Estimated by a model fitted to DFT

Q: What does ML-estimated r²SCAN give for vacancy-assisted diffusion of substitutional Hf on C sites in 4H-silicon carbide (P6₃mc) (q=+4)?
A: The migration barrier is 4.88 eV.

Task: estimate the ML-estimated r²SCAN result for vacancy-assisted diffusion of substitutional Br on O sites in wurtzite beryllium oxide (P6₃mc) (q=+1).
Answer: migration barrier 5.64 eV

Q: What does surrogate r²SCAN give for vacancy-assisted diffusion of substitutional Au on Ti sites in rock-salt titanium carbide (Fm-3m)?
A: The migration barrier is 5.24 eV.

Task: estimate the surrogate HSE06 result for Se migration by the vacancy mechanism in In2O3 (Ia-3) (bixbyite, on O's site, paired with a vacancy of O, charge +2).
Answer: migration barrier 2.13 eV

Task: estimate the estimated r²SCAN result for vacancy-assisted diffusion of substitutional F on Se sites in zinc selenide (ZnSe) (q=-1).
Answer: migration barrier 2.23 eV

Task: estimate the estimated r²SCAN result for vacancy-assisted diffusion of substitutional Ti on Mg sites in magnesium oxide (MgO) (q=-1).
Answer: migration barrier 2.85 eV

Q: What does ML-estimated HSE06 give for S hopping between interstitial positions in bixbyite scandium oxide (Ia-3) (q=-2)?
A: The migration barrier is 1.83 eV.

Task: estimate the ML-estimated r²SCAN result for Fe hopping between interstitial positions in θ-alumina (C2/m) (q=+2).
Answer: migration barrier 0.58 eV

Task: estimate the estimated HSE06 result for vacancy-assisted diffusion of substitutional P on O sites in rutile titanium dioxide (P4₂/mnm) (q=-1).
Answer: migration barrier 2.72 eV

Task: estimate the ML-estimated r²SCAN result for vacancy-assisted diffusion of substitutional Nb on Mo sites in molybdenum (Mo).
Answer: migration barrier 1.49 eV

Q: What does ML-predicted r²SCAN give for Fe migration by the interstitial mechanism in SiGe (F-43m) (ordered zinc-blende, charge +3)?
A: The migration barrier is 0.95 eV.

Q: What does ML-predicted r²SCAN give for Br hopping between interstitial positions in rutile germanium dioxide (P4₂/mnm) (q=-1)?
A: The migration barrier is 0.4 eV.

Task: estimate the estimated HSE06 result for Co hopping between interstitial positions in bixbyite yttrium oxide (Ia-3) (q=+3).
Answer: migration barrier 1.63 eV

Task: estimate the ML-estimated r²SCAN result for Br hopping between interstitial positions in zircon-type ZrSiO₄ (I4₁/amd) (q=+1).
Answer: migration barrier 0.31 eV

Task: estimate the ML-r²SCAN result for Ge hopping between interstitial positions in gallium arsenide (GaAs) (q=+4).
Answer: migration barrier 1.63 eV

Q: What does ML-r²SCAN give for vacancy-assisted diffusion of substitutional Cu on Ga sites in β-gallium oxide (C2/m) (q=-4)?
A: The migration barrier is 1.92 eV.

Q: What does estimated r²SCAN give for Ge migration by the interstitial mechanism in ZnO (P63mc) (wurtzite, charge 0)?
A: The migration barrier is 0.8 eV.

Task: estimate the surrogate r²SCAN result for Cr hopping between interstitial positions in ordered ferroelectric Hf₀.₅Zr₀.₅O₂ (Pc) (q=+3).
Answer: migration barrier 2.61 eV

Task: estimate the estimated r²SCAN result for Co migration by the interstitial mechanism in CdTe (F-43m) (zinc-blende, charge 0).
Answer: migration barrier 0.43 eV

Q: What does surrogate HSE06 give for vacancy-assisted diffusion of substitutional Cu on C sites in diamond-cubic carbon (Fd-3m) (q=0)?
A: The migration barrier is 6.82 eV.

Task: estimate the surrogate r²SCAN result for vacancy-assisted diffusion of substitutional F on As sites in ordered zinc-blende In₀.₅Ga₀.₅As (P-4m2) (q=+3).
Answer: migration barrier 2.12 eV

Q: What does ML-estimated r²SCAN give for Be hopping between interstitial positions in rhombohedral lithium tantalate (R3c) (q=+2)?
A: The migration barrier is 1.22 eV.

Task: estimate the ML-estimated r²SCAN result for Te hopping between interstitial positions in aluminum nitride (AlN) (q=-2).
Answer: migration barrier 1.27 eV

Q: What does estimated r²SCAN give for P migration by the interstitial mechanism in ZnTe (F-43m) (zinc-blende, charge -1)?
A: The migration barrier is 0.62 eV.